About these data: all values are estimated by a machine-learned model of the named method and are neither calculated nor measured. Some random noise has been added.

The estimated HSE06 value of the Eb for neutral pair from neutral constituents (positive = bound) for interstitial B next to interstitial W in alpha-quartz GeO2 (P3121) is about 0.9 eV.
Estimated binding energy of the complex for neutral defects (energy cost of separating the pair) for a pair made of a Ti interstitial and a Zn interstitial in cubic indium sesquioxide (estimated HSE06): about -0.1 eV.
The estimated HSE06 result for the pair binding energy (neutral pair from neutral constituents, energy released on pairing) of manganese on the silicon site adjacent to a silicon vacancy defect (MnSi–VSi) in tetragonal HfSiO4 (I41/amd) is 1.00 eV.
Result for Sb incorporated on the O sublattice next to N in an interstitial position in A-La2O3, estimated HSE06 level, Eb for neutral defects (> 0 is attractive): about 1.9 eV.
Modelling a complex of interstitial silver and substitutional titanium in C (Fd3̄m, cubic) with estimated HSE06, one finds that the pair binding energy for neutral pair from neutral constituents (positive means attraction) is 2.56 eV.
Estimated HSE06 predicts the E_b for neutral pair from neutral constituents (energy cost of separating the pair) for a platinum–yttrium defect pair (Pt_i–Y_Cd) in zinc blende CdTe (F-43m) to be 1.02 eV.
Estimated HSE06 predicts the E<sub>b</sub> for neutral pair from neutral constituents (positive if bound) for the scandium-gallium pair (Sc<sub>i</sub>–Ga<sub>Ti</sub>) in rutile titanium dioxide (No. 136) to be 3.6 eV.
Estimated HSE06 binding energy (neutral defects, positive = bound) for the (Ni_Cu + Va_Cu) complex in dicopper oxide (Pn-3m, cubic): 1.66 eV.
Within estimated HSE06, the E_bind (positive if bound) for neutral defects for Cl(P)-Nb(In) in ZB InP comes to 0.0 eV.
The binding energy (positive if they attract) (between neutral defects) that estimated HSE06 assigns to a Sb$_\text{As}$-Ba$_\text{Ga}$ pair in CuAu-I ordered InGaAs$_{2}$ (P$\bar{4}$m2, an ordered alloy) is about 0.0 eV.
Based on estimated HSE06, the binding energy of the complex (positive = bound) for neutral defects for iron incorporated on the silicon sublattice next to a copper interstitial in sinoite (Si2N2O) is estimated at about 5.0 eV.
